# Machine-learning estimates for real and hypothetical materials (not first-principles results)

Within ML-HSE06, niobium at the hafnium position (Nb_Hf) in Hf1 S3 Sn1 [Pnma] (remark: further charges may be stable) is found to have a (0/1+) donor level above the valence band of 0.75 eV.

Within ML-r2SCAN with hybrid band edges, Dy₀.₆P₀.₄O₁.₁₆N₀.₅ in contact with 4H-SiC (remark: a learned potential made the glass; this method failed a lab check; 4f levels left out) is found to have a conduction-band offset (Dy₀.₆P₀.₄O₁.₁₆N₀.₅ minus 4H-SiC) of 1.48 eV.

Within ML-r2SCAN+U, with HSE06's ε∞, Cs6Li9Ti9V3O29 [Cc] is found to have a static dielectric constant κ of 14.2.

Within ML-r2SCAN+rVV10, non-crystalline (SiO₂)₀.₆₅₉(La₂O₃)₀.₁₁₇(HfO₂)₀.₂₂₃ (remark: a learned potential made the glass) is found to have a density (d) of 4.55 g cm⁻³.

Within ML-r²SCAN, non-crystalline Hf₀.₄Sc₀.₃₄Zr₀.₂₆O₀.₇₃N₀.₇₃ (remark: a learned potential made the glass) is found to have a static relative permittivity of 26.0.

Within ML-r2SCAN+rVV10, Ca2 O16 Sn1 Sr6 Ti3 [P1̄] is found to have a formation enthalpy of -3.27 eV per atom.

Within ML-r2SCAN+rVV10, non-crystalline Si₀.₆₈B₀.₂₄Zr₀.₀₈O₁.₃N₀.₃₉ (remark: a learned potential made the glass) is found to have an elastic modulus (E) of 84 GPa.

Within ML-r2SCAN+rVV10, a bilayer of Zn₂In₂S₅ (remark: this method failed a lab check) is found to have a work of separation of 0.521 J/m2.

Within ML-r2SCAN+rVV10 with HSE06 band edges, DyH₂(111) [Fm3̄m] on top of AgAlO₂(101̄0) [P6₃/mmc] (remark: this method failed a lab check; 4f levels left out) is found to have an electron injection barrier of 0.55 eV.

Within ML-r²SCAN, a (001)-oriented surface of Au1 Hf1 Ru1 W1 [P4/nmm] is found to have an E_surf of 1.32 J/m2.

Within ML-r²SCAN, S28 Si5 Y12 [P3] is found to have an ε∞ (r2SCAN) of 6.57.

amorphous Ti64Ta27Sc5Zr4 oxide was studied in ML-r2SCAN+rVV10 (remark: a learned potential made the glass), where its formation energy equals -3.26 eV per atom.

A (100)-oriented surface of Mg3 Na6 Pa3 Se12 Te2 Y1 [P2/m] was studied in ML-r2SCAN+rVV10, where its E_surf equals 0.49 J/m2.

Li on F's site in Na6AlGaF12 [I41/amd] was studied in ML-DD-RSH-CAM (remark: further charges may be stable), where its (1-/0) acceptor level above the valence band equals 9.34 eV.

Within ML-r2SCAN+rVV10, non-crystalline Ge₄₈Te₃₇Se₁₅ (at.%) (remark: a learned potential made the glass) is found to have a formation energy of 0.02 eV per atom.

A (210)-oriented surface of ordered AgInSe₀.₅S₁.₅ [C2] was studied in ML-r²SCAN, where its E_surf equals 0.45 J/m2.

Ge23 Mo1 S24 Se23 Te1 [P1] was studied in ML-r²SCAN, where its elastic shear modulus equals 10.2 GPa.

Within ML-HSE06, Li3GePdPt4S7 [P-1] is found to have an estimated Eg of 1.03 eV.

non-crystalline Ge₄₄Si₃₈P₅Te₁₃ (at.%) was studied in ML-r²SCAN (remark: a learned potential made the glass), where its static relative permittivity equals 19.3.

Au4 Ca3 Cu4 [I4̄3m] was studied in ML-r²SCAN, where its B0 equals 83 GPa.

Within ML-r2SCAN+rVV10, the (012) surface of Ca2InSb2F [P212121] is found to have a valence band maximum below the vacuum level of 4.21 eV.

Al4 Ba9 H1 [C2] was studied in ML-r²SCAN, where its formation enthalpy equals -0.17 eV per atom.

Within ML-r²SCAN, a pair of Zr_O and O_Zr antisite defects in O16 Pb1 Zr7 [P1] (charge: 0) is found to have a defect formation energy E_form of a closely spaced antisite pair of 8.67 eV.

Within ML-r²SCAN, the (0001) surface of Sc3Ti2B4N3 [P63/mmc] is found to have a work function of 4.02 eV.

Within ML-r²SCAN, Ca3 Cl3 F6 In1 [P1̄] (at 300 K) is found to have an isotopically pure lattice thermal conductivity of 1.53 W/(m K).

Within ML-r²SCAN, amorphous SiO₂/HfO₂ with a mixed-oxide dipole layer (50% Ba, 50% Ta, 10.9×10¹⁴ cations/cm²) (remark: a learned potential made the glass; this method failed a lab check; the HfO2 is largely crystalline) is found to have a Vth change of -0.784 V.

Lithium at the zinc position (Li_Zn) in ordered ZnSe₀.₇₅S₀.₂₅ [P4̄3m] was studied in ML-HSE06 (remark: further charges may be stable), where its (1-/0) acceptor level above the valence band equals 0.10 eV.

Within ML-r2SCAN+rVV10, As1 Ca1 Sb1 Sr1 Zn1 [Cmc2₁] is found to have a B0 of 45.7 GPa.

A (001)-oriented surface of Sc2 Sr2 Te5 [Pnma] was studied in ML-r²SCAN, where its E_surf equals 0.46 J/m2.

the Pt(111) [Fm3̄m]/Nb₃B₂(100) [P4/mbm] interface was studied in ML-r2SCAN+rVV10 (remark: this method failed a lab check), where its work of separation equals 5.41 J/m2.

A pair of C_Si and Si_C antisite defects in C1 Si1 V2 [P6₃/mmc] (charge: 0) was studied in ML-r²SCAN, where its defect formation energy E_form of a closely spaced antisite pair equals 4.50 eV.

non-crystalline In₈Ge₂₆Se₆₆ (at.%) was studied in ML-r2SCAN+rVV10 (remark: a learned potential made the glass), where its formation energy equals -0.26 eV per atom.